Surrogate-model predictions

* P3121 IrGe4(0001) on Fd-3m Ge(111): estimated r²SCAN+rVV10 (remark: this method failed a lab check: work of separation) separation work 1.91 J m-2
* NaHF2(11-20) [R-3m]/RhF3(01-12) [R-3c] junction: estimated r²SCAN+rVV10 separation work 1.52 J m-2
* HfTe3(001) [P21/m]/TaRu(111) [P4/mmm] junction: estimated r²SCAN+rVV10 separation work 1.88 J m-2
* CuZn(110) deposited on Li3PO4(010): estimated r²SCAN+rVV10 (remark: this method failed a lab check: a work of adhesion's change between two substrates) ideal work of separation (W_sep) 0.58 J m-2